Output of a DFT surrogate for known or invented materials:

- crystalline RhTa electrode on a-Al$_2$O$_3$: ML-DFT (r2SCAN) (remark: a learned potential made the glass) W$_{sep}$ (unrelaxed) 3.06 J/m^2
- Ga$_6$MgCa$_3$Se$_{13}$ in Cc: ML-vdW-DF-cx predicted electronic band gap 1.72 eV
- LaSn$_3$ contact to GaAs(001): ML-r2SCAN with HSE06 band edges (remark: this method failed a lab check) Schottky barrier Φ$_n$ 0.38 eV
- Sr2NbN3 in C2/c, Mo on Nb's site: ML-hybrid DFT (HSE06) (remark: further charges may be stable) ε(+1/0) − E$_v$ 2.54 eV
- Pbca ZnAs(010) grown on F-43m SiC(100): ML-r2SCAN+rVV10 (remark: this method failed a lab check) ideal work of separation 3.00 J/m^2
- a-(SiO$_2$)$_{0.745}$(TiO$_2$)$_{0.191}$(Al$_2$O$_3$)$_{0.064}$: ML-DFT (r2SCAN) (remark: a learned potential made the glass) formation energy E$_f$ -2.96 eV/atom
- CaAg$_4$Te$_4$IrAu in Pmn2$_1$: ML-r2SCAN+rVV10 predicted electronic band gap 0.00 eV
- Mg4Se3S in P-43m, Mg migration by the vacancy mechanism, charge: 2, path: the easiest: ML-r2SCAN on a learned potential's paths migration energy barrier 0.75 eV
- Rh$_2$W in Pnma: ML-DFT (r2SCAN) resistivity ρ at 300 K 26.4 micro-ohm cm
- HfN(100)/GeSe monolayer contact: ML-r2SCAN+rVV10 with HSE06 band edges (remark: this method failed a lab check) Schottky barrier Φ$_n$ 0.42 eV
- CdAlAsTe in Pca21: ML-DFT (r2SCAN) clamped-ion permittivity ε$_∞$ computed with the r2SCAN functional 8.2
- a-(SiO$_2$)$_{0.606}$(SrO)$_{0.33}$(Al$_2$O$_3$)$_{0.064}$: ML-DFT (r2SCAN) (remark: a learned potential made the glass) formation energy E$_f$ -3.11 eV/atom
- (0001) PbRbIO$_6$ surface in P6$_3$22, from the bulk band edges: ML-DFT (r2SCAN) E$_{vac}$ − E$_{VBM}$ 5.38 eV
- C14H26ZnO6 in P-1: ML-r2SCAN+rVV10 shear modulus 6.4 GPa
- ScCaS$_2$F in Cc: ML-hybrid DFT (HSE06) predicted electronic band gap 2.84 eV
- crystalline Nb$_3$ZrN$_4$ electrode on a-ZrO$_2$, interfacial oxygen 7 nm⁻²: ML-DFT (r2SCAN) (remark: a learned potential made the glass; this method failed a lab check) effective metal work function 4.73 eV
- BaY2AgRu3Rh2 in Pnma: ML-DFT (r2SCAN) bulk modulus B 101 GPa
- ZnSi$_{64}$ in P-43m, one silicon and one zinc atom with their lattice sites swapped, charge: 0: ML-DFT (r2SCAN) ΔE for site exchange of a nearby atom pair 0.72 eV
- ZrSrSeO$_6$ in P-31c: ML-hybrid DFT (HSE06) ε$_∞$ 3.37
- a-(SnO$_2$)$_{0.813}$(Ga$_2$O$_3$)$_{0.07}$(HfO$_2$)$_{0.118}$: ML-DFT (r2SCAN) (remark: a learned potential made the glass) low-frequency dielectric constant 14.8
- P42/mnm TiO2(100) on P212121 Ag2GeO3(010): ML-r2SCAN+rVV10 with HSE06 band edges valence band offset E$_v$(film) − E$_v$(substrate) -0.85 eV
- β-Al$_{0.5}$In$_{0.5}$GaO$_3$–β-AlIn$_{0.5}$Ga$_{0.5}$O$_3$ heterointerface on a (−201) β-Al$_{0.25}$Ga$_{1.75}$O$_3$ substrate: an ML model of a dielectric-dependent hybrid + SOC (remark: this method failed a lab check) conduction band offset E$_c$(second layer) − E$_c$(first layer) 0.19 eV
- CdIn4Sb4S in R3m, In and Cd on each other's sites, charge: 0: ML-r2SCAN+rVV10 ΔE for site exchange of a nearby atom pair 0.13 eV
- (101) V$_5$RbS$_8$ surface in Cm: ML-RPBE adsorption energy of atomic hydrogen at the GGA-RPBE level 0.35 eV